Surrogate-model predictions

| formula | functional | remark | work of separation [J/m²] |
|---|---|---|---|
| Fm-3m Al(100) on Pna21 BeSiN2(100) | ML-estimated r2SCAN+rVV10 | this method failed a lab check: work of separation | 2.08 |
| Fm-3m Co<sub>2</sub>FeAl (111) with a Cmcm NiB (010) overlayer | ML-estimated r2SCAN+rVV10 | - | 4.22 |
| Fd-3m MgCu<sub>2</sub> (110) with a P4/mmm TiAlN<sub>2</sub> (001) [rock salt (100)] overlayer | ML-estimated r2SCAN+rVV10 | - | 2.29 |
| P-42<sub>1</sub>c Pd<sub>4</sub>Se (110) with an I4/mcm W<sub>2</sub>B (101) overlayer | ML-estimated r2SCAN+rVV10 | - | 5.08 |